Compound & Space group & Case & Theory & Remark & Result \\
\hline
Sr$_{2}$RuN$_{2}$(101) slab & I4/mmm & - & ML-r2SCAN+rVV10 & - & surface energy per unit area 1.12 J/m2 \\
a-Zr$_{0.6}$Ca$_{0.4}$O$_{1.6}$/GaP insulator-semiconductor interface & - & - & ML-r2SCAN with hybrid band edges & a learned potential made the glass; this method failed a lab check & conduction band offset (Zr$_{0.6}$Ca$_{0.4}$O$_{1.6}$ relative to GaP) 1.24 eV \\
cubic CdS(111)A/InPO$_{4}$(010) interface & - & - & ML-r2SCAN+rVV10 with HSE06 band edges & - & valence-band edge of CdS above that of InPO$_{4}$ 1.62 eV \\
GaP$_{0.1875}$Sb$_{0.8125}$/GaAs$_{0.25}$Sb$_{0.75}$ interface, (110) orientation, at the in-plane lattice constant of GaSb & - & - & ML-HSE06 with spin–orbit coupling & this method failed a lab check & valence-band edge of GaP$_{0.1875}$Sb$_{0.8125}$ above that of GaAs$_{0.25}$Sb$_{0.75}$ 0.00 eV \\
1L α-In$_{2}$Se$_{3}$ (octahedral In down)/Sn(100) & - & - & ML-r2SCAN+rVV10 with HSE06 band edges & this method failed a lab check & barrier height Φ$_{Bn}$ -0.46 eV \\
YGaO$_{3}$/YIn$_{0.75}$Lu$_{0.25}$O$_{3}$ interface, (001) orientation, at the in-plane lattice constant of Sr$_{0.5}$Ca$_{0.5}$TiO$_{3}$ & - & - & an ML model of a dielectric-dependent hybrid with spin–orbit coupling & this method failed a lab check & valence-band edge of YGaO$_{3}$ above that of YIn$_{0.75}$Lu$_{0.25}$O$_{3}$ -0.47 eV \\
Cd$_{3}$CuO$_{4}$(100) slab & Pm$\bar{3}$m & - & ML-RPBE & - & RPBE-calculated chlorine adsorption energy ΔE_Cl* 0.21 eV \\
HfNi2Ga on GaAs(001) & - & - & ML-r2SCAN with HSE06 band edges & this method failed a lab check & barrier height Φ$_{Bn}$ 0.52 eV \\
CrKO$_{3}$S & P1 & - & ML-DFT (r2SCAN) & - & average electron effective mass 6.4 m₀ \\
In0.1875Al0.125Ga0.6875N/In0.1875Al0.8125N on AlN(0001) & - & - & ML-HSE06 with spin–orbit coupling & this method failed a lab check & valence-band edge of In$_{0.1875}$Al$_{0.125}$Ga$_{0.6875}$N above that of In$_{0.1875}$Al$_{0.8125}$N 0.47 eV \\
lithia & Fm$\bar{3}$m & interstitial H (H$_{\mathrm{i}}$) & ML-DD-RSH-CAM & further charges may be stable & E(0/-) - E$_{VBM}$ 6.66 eV \\
Sr$_{2}$AlTaN$_{4}$ & I$\bar{4}$ & - & ML-hybrid DFT (HSE06) & without LO-TO splitting & highest Γ-point phonon frequency 901 cm⁻¹ \\
Zr$_{3}$TiGa$_{8}$Rh$_{2}$ & Pm & - & ML-DFT (r2SCAN) & - & Drude plasma energy ħΩ_p 2.76 eV \\
Pb$_{3}$BiGaZrTi$_{2}$O$_{12}$ & P4$_{2}$mc & - & ML-hybrid DFT (HSE06) & - & estimated bandgap 2.87 eV \\
Mg$_{3}$V$_{4}$O$_{4}$F & Amm2 & absolute temperature 300 K & ML-r2SCAN+U & - & lattice thermal conductivity κ$_{pure}$ of isotopically pure material 14.1 W/mK \\
NaScSi$_{2}$O$_{6}$(110) slab & C2/c & from the bulk band edges & ML-hybrid DFT (HSE06) & - & VBM depth below vacuum 8.58 eV \\
NaMgB3O6 & Pna21 & - & ML-DFT (r2SCAN) & - & estimated bandgap 5.63 eV \\
amorphous SiC (atomic ratio Si:C = 81:19, 2.301 g/cc) & - & - & ML-r2SCAN+rVV10 & a learned potential made the glass & E 129 GPa \\
Ca$_{2}$ZnN$_{2}$(001) slab & I4/mmm & from the bulk band edges & ML-hybrid DFT (HSE06) & - & VBM depth below vacuum 2.53 eV \\
Hg$_{2}$Ga$_{2}$S$_{5}$ & Cmmm & - & ML-r2SCAN+rVV10 and PBEsol+U & - & static dielectric constant ε$_{0}$ 14.1 \\
Lu$_{2}$Zr$_{4}$Ag$_{2}$SnO$_{14}$ & P$\bar{3}$m1 & - & ML-DFT (r2SCAN) & - & average electron effective mass 0.56 m₀ \\
TeO$_{3}$(01$\bar{1}$2)/CeO$_{2}$(110) interface & - & - & ML-r2SCAN+rVV10 & this method failed a lab check & W$_{sep}$ 0.89 J/m2 \\
Sr$_{2}$CoRh$_{2}$(001) slab & Immm & - & ML-DFT (r2SCAN) & - & WF 1.86 eV \\
C$_{16}$H$_{18}$N$_{2}$ & I4/mcm & - & ML-hybrid DFT (HSE06) & - & ion-clamped dielectric constant 2.75 \\